amorphous Ga$_{34.6}$Ti$_{3.1}$Y$_{1.6}$O$_{60.6}$ by an ML model of a learned potential -> density (d) 4.34 g/cm^3
HfSiS/ZrSe$_2$ monolayer junction by ML-r2SCAN+rVV10 -> energy per unit area to separate the interface into unrelaxed slabs 0.27 J m-2